* ZrZn₂ on diamond(111): ML-r²SCAN with HSE06 band edges (remark: this method failed a lab check) hole injection barrier 1.3 eV
* Bi₂HfRh₉ [No. 123]: ML-r2SCAN imaginary dielectric function ε2 (interband only) at 0.5 eV 57